# Approximate values from a learned model for known or invented materials

| Formula | Symmetry | Method | Bulk over shear modulus |
|---|---|---|---|
| Fe8Pd | I4/mmm | ML-DFT-r2SCAN | 2.58 |
| Li3Au2Sb2 | C2/m | ML-DFT-r2SCAN | 2.54 |